## Y2Zn2In [P4/mbm]
ML-r2SCAN results
plasma frequency: 3.67 eV

## crystalline MoV on amorphous HfO2
ML-r2SCAN results
remark: a learned potential made the glass
unrelaxed work of separation: 2.90 J/m²

## BaInAl [P-6m2]
ML-r2SCAN results
formation energy: -0.43 eV/atom

## YBeSi [P-6m2]
ML-PBEsol results
phonon-limited resistivity at 300 K: 18.4 μΩ cm

## Cu2CdO4 [I41/amd]
ML-r2SCAN+U results
estimated band gap: 0.91 eV

## Pr6AlAs2Pt2Au [Imm2]
ML-r2SCAN results
plasma frequency: 2.17 eV

## PtSn on 4H-SiC(000-1)
ML-r2SCAN results
interface energy: 1.33 J/m²

## film of F-43m TiCoSb(100) on P4/nmm BiOF(001)
ML-r2SCAN+rVV10 with HSE06 band edges results
valence offset (film less substrate): 3.06 eV

## V3Pt on BeTe(001)
ML-r2SCAN results
interface energy: 1.44 J/m²

## Zr16.8Hf7.4Zn7Ta3.9O65 glass
ML-r2SCAN+rVV10 results
remark: a learned potential made the glass
density: 6.82 g/cm³

## Si32.1Al5.2O43.9N18.8 glass
ML-r2SCAN results
remark: a learned potential made the glass
formation energy: -2.28 eV/atom

## PbTm2O4 [Pnma], (100) slab
an ML model of the study of adsorption in HSE06+D4 (starting from r2SCAN+rVV10's structures) results
adsorption energy of S by HSE06+D4: 0.18 eV

## Ba2SrBe3Ge6O18 [P1]
ML-HSE06 results
estimated band gap: 5.60 eV

## Sc5Mn2Hf4 [Pbam], (201) slab
ML-r2SCAN results
work function: 3.45 eV

## NaCrTe2 [R3m]
ML-r2SCAN+rVV10 results
mean electron effective mass: 0.63 m_e

## K2ZnSb(SH)S3 [P-1], N on S's site
ML-r2SCAN with HSE06 band edges results
remark: further charges may be stable
transition level above valence band (0/-1): 1.44 eV